Estimates, from a fitted model

# ML-estimated band gap [eV]; ML-estimated formation enthalpy [eV/atom]
CsPbCS3F, 2.7 -0.99
TlAg2SeS6, 1.9 -0.12
RbKS, 2.9 -1.30
BaEuPO4 (space group Pnma, #62), 2.7 -3.25
K3Er0.95Ce0.05Si2O7, 5.8 -3.03
NaSO3 (space group Im-3, #204), 7.0 -1.81
PH3WO7, 4.1 -1.81
Sr3Si6Ag2S16, 3.3 -1.17